Machine-learning estimates, not calculations

compound, functional, remark, work of separation W_sep [J m-2]
film of Zr5Al3C (10-11) on PbBr2 (001), ML-r²SCAN+rVV10, this method failed a lab check: work of separation, 1.44
N-terminated Ti3AlN (111) (antiperovskite type) with a Pd (001) overlayer, ML-r²SCAN+rVV10, "this method has passed no lab check, and failed one on pairs that react", 3.96